{"compound": "ZnTaNi2", "space_group": "Fm-3m, No. 225", "method": "ML-r²SCAN", "remark": "without LO-TO splitting", "highest optical phonon frequency at Γ [cm^-1]": 221}
{"compound": "Rb8Sb2Se", "space_group": "Immm", "method": "ML-r2SCAN+rVV10", "average electron effective mass [m_e]": 0.200}
{"compound": "MgSiN2", "space_group": "Pna2_1, No. 33", "method": "ML-r2SCAN, without spin-orbit coupling, over all directions", "average electron effective mass [m_e]": 0.37}
{"compound": "PuLiCs2I6", "space_group": "Ccc2, No. 37", "system": "point defect V(Cs)[0], Cs-rich", "method": "ML-r2SCAN+rVV10", "energy of formation [eV]": 4.16}